Estimates, from a fitted model

For each compound: ML-estimated modulus of compression [GPa]; ML-estimated point of fusion [K]
Os9Rh2 | 371 2889
CuClF | 28.4 716
Ti2Zn2FeF15 | 52 935
CaHfGe2O7 | 130 1868
HPt [Fm-3m, No. 225] | 217 1045
Ag2ZnC4N4 | 20.1 524
RuSO5 [C2/c] | 51 884
BeFeBiS4 | 41.5 1207